Machine-learning estimates, not calculations

diamond cubic Si (Fd-3m), nearest-neighbour pair of interstitial Li and the S_Si substitutional defect by surrogate HSE06 → pair binding energy at total charge +1 0.69 eV
4H-SiC, Mg_C substitutional defect immediately neighbouring substitutional O on the Si site by ML-HSE06 → E_B (neutral) 4.27 eV